Machine-learning estimates, not calculations

compound & theory & work of separation [J/m²] \\
\hline
Fm-3m Ac(100) grown on Pbcn FeAl3Si2(001) & ML-estimated r2SCAN+rVV10 & 2.4 \\
I4/mcm Co2B(101) grown on I4/mmm Mn2Au(110) & ML-estimated r2SCAN+rVV10 & 3.2 \\
Fm-3m LaSb(100) grown on I4/mmm NbGa3(112) & ML-estimated r2SCAN+rVV10 & 1.5 \\
P6_3/mmc Zr3Al3C5(0001) grown on Fm-3m Ac(111) & ML-estimated r2SCAN+rVV10 & 2.3 \\